Machine-learning estimates for known or invented materials (not simulated directly).

formula & symmetry & system & theory & remark & formation energy in the -1 charge state with the Fermi level at the valence band maximum [eV] \\
\hline
Cd4ZnTe5 (cadmium zinc telluride) & R3m, No. 160 & Li dopant on a Zn site (LiZn), under the most favorable growth conditions for the defect & ML-r2SCAN+rVV10 with HSE06 band edges & further charges may be stable & 0.74 \\
Ge(SO3)2 & P2_1/c, No. 14 & N dopant on an O site (NO), under the most favorable growth conditions for the defect & ML-r2SCAN with HSE06 band edges & further charges may be stable & 6.00 \\
SrIn2Ge2O8 & P2_1/c, No. 14 & Cl dopant on an O site (ClO), under the most favorable growth conditions for the defect & ML-r2SCAN with HSE06 band edges & further charges may be stable & 5.71 \\
CaSiO3 & C2/c, No. 15 & N dopant on an O site (NO), under the most favorable growth conditions for the defect & ML-r2SCAN with HSE06 band edges & further charges may be stable & 4.67 \\